Estimated by a model fitted to DFT

We ran ML-estimated r²SCAN+rVV10 on a Dy(0001)/KBr(110) junction (remark: this method failed a lab check: work of separation) and found that its work of separation is 0.5 J/m².

We ran ML-estimated r²SCAN+rVV10 on an Ir₂Si(001)/Ti(0001) junction and found that its work of separation is 5.6 J/m².

We ran ML-estimated r²SCAN+rVV10 on a TaN(10-11) [P-6m2]/GaAs(110) junction (remark: this method failed a lab check: work of separation) and found that its work of separation is 2.7 J/m².

We ran ML-estimated r²SCAN+rVV10 on Pbam Ru5Si3(110) on Cmcm Pd3Te2(010) and found that its work of separation is 3 J/m².

We ran ML-estimated r²SCAN+rVV10 on an YSe(100)/LaN(100) junction (remark: this method failed a lab check: work of separation) and found that its work of separation is 0.9 J/m².

When an YInO₃(10-10)/CsPbCl₃(100) junction is calculated with ML-estimated r²SCAN+rVV10, the work of separation is 0.9 J/m².

We ran ML-estimated r²SCAN+rVV10 on the interface between Pd(001) and molybdenum disilicide-structured WSi₂(110) (remark: this method has passed no lab check, and failed one on pairs that react) and found that its work of separation is 4.4 J/m².

We ran ML-estimated r²SCAN+rVV10 on Cu3Au(111) on IrO2(100) (rutile structure) (remark: this method has passed no lab check, and failed one on pairs that react) and found that its work of separation is 2.3 J/m².

We ran ML-estimated r²SCAN+rVV10 on Hf(0001) on Ga2O3(100) (β-gallia structure) (remark: this method failed a lab check: a work of adhesion's change between two substrates) and found that its work of separation is 2.2 J/m².

We ran ML-estimated r²SCAN+rVV10 on a Zr₃O(11-23)/ErSb(100) junction and found that its work of separation is 2.4 J/m².

When a MnPd(001)/WSe₂(0001) junction is calculated with ML-estimated r²SCAN+rVV10 (remark: this method failed a lab check: work of separation), the work of separation is 1 J/m².

We ran ML-estimated r²SCAN+rVV10 on Fm-3m ScSe(100) on Fm-3m MgSe(100) (remark: this method failed a lab check: work of separation) and found that its work of separation is 1.1 J/m².

We ran ML-estimated r²SCAN+rVV10 on a Ti(0001)/NiO(100) junction (remark: this method failed a lab check: work of separation) and found that its work of separation is 2.4 J/m².

When P63/mmc Sr(0001) on P-3m1 Er2O2Se(0001) is calculated with ML-estimated r²SCAN+rVV10 (remark: this method failed a lab check: work of separation), the work of separation is 1.1 J/m².

When P21/c MoO2(10-1) on Pm-3m YPd3(110) is calculated with ML-estimated r²SCAN+rVV10, the work of separation is 1.8 J/m².

When a PtSi(100)/Co₂Al₉(011) junction is calculated with ML-estimated r²SCAN+rVV10, the work of separation is 3.4 J/m².